{"compound": "BeIn2TiO6", "space_group": "P1, No. 1", "method": "ML-r2SCAN+U", "gravimetric heat capacity at constant volume (298 K) [kJ/(kg K)]": 0.470}
{"compound": "Sr3Si2Ge2", "space_group": "Immm", "method": "ML-r2SCAN", "gravimetric heat capacity at constant volume (298 K) [kJ/(kg K)]": 0.356}
{"compound": "AlGeAs", "space_group": "R3m, No. 160", "method": "ML-r2SCAN", "gravimetric heat capacity at constant volume (298 K) [kJ/(kg K)]": 0.383}
{"compound": "Ba3MnThS6", "space_group": "R-3c, No. 167", "method": "ML-r2SCAN+rVV10", "gravimetric heat capacity at constant volume (298 K) [kJ/(kg K)]": 0.293}
{"compound": "ThTa2O7", "space_group": "C2/m, No. 12", "method": "ML-r2SCAN+rVV10", "gravimetric heat capacity at constant volume (298 K) [kJ/(kg K)]": 0.270}
{"compound": "LiGa2(OH)6Cl", "space_group": "Cmm2, No. 35", "method": "ML-r2SCAN+rVV10", "gravimetric heat capacity at constant volume (298 K) [kJ/(kg K)]": 0.802}
{"compound": "Tl6MgBr12", "space_group": "R-3, No. 148", "method": "ML-r2SCAN", "gravimetric heat capacity at constant volume (298 K) [kJ/(kg K)]": 0.211}
{"compound": "Sr2Bi", "space_group": "I4/mmm, No. 139", "method": "ML-r2SCAN+rVV10", "gravimetric heat capacity at constant volume (298 K) [kJ/(kg K)]": 0.194}
{"compound": "Sr3VMo2O12", "space_group": "P21, No. 4", "method": "ML-r2SCAN+U", "gravimetric heat capacity at constant volume (298 K) [kJ/(kg K)]": 0.496}
{"compound": "Ni3Ga2O6", "space_group": "I4/mmm", "method": "ML-r2SCAN", "gravimetric heat capacity at constant volume (298 K) [kJ/(kg K)]": 0.512}
{"compound": "MgSO4", "space_group": "Pnma", "method": "ML-r2SCAN", "gravimetric heat capacity at constant volume (298 K) [kJ/(kg K)]": 0.785}
{"compound": "InIr2S4", "space_group": "Fd-3m, No. 227", "method": "ML-r2SCAN+rVV10", "gravimetric heat capacity at constant volume (298 K) [kJ/(kg K)]": 0.247}